compound	space group	method	E [GPa]
Mn5Ga2Si	Pbam, No. 55	ML-r²SCAN	170
InAl4P5	Imm2	ML-r²SCAN	121
Li6Ga5Zr11N22	P3m1, No. 156	ML-r2SCAN+rVV10	240
Ni6SnO8	P21/c, No. 14	ML-r2SCAN+U+rVV10	238
Sc2MgNi6Ga7Si2	Cmmm, No. 65	ML-PBEsol	170
Fe2Ti3Nb(VO4)6	P1, No. 1	ML-r2SCAN+U	136
AgBiOSe	P4/nmm	ML-r2SCAN+rVV10	90
TlAlW2O8	P-3m1, No. 164	ML-r2SCAN+rVV10	80
In2GaAlP4	I-4, No. 82	ML-r²SCAN	109
Nb3VO6(SeO4)4	P21, No. 4	ML-r2SCAN+rVV10	67
La3Co4P4O2	Aea2, No. 41	ML-PBEsol	156
LaNdCu9As7Ir3	R3, No. 146	ML-r²SCAN	113
K7Te14PdSe8	Cmcm, No. 63	ML-r²SCAN	23.1
LiIn3As2S2	P-4m2, No. 115	ML-r²SCAN	57
Y4PSe3	I4/mmm, No. 139	ML-r2SCAN+rVV10	125
BaMg3(P2O7)2	P21/c	ML-r²SCAN	136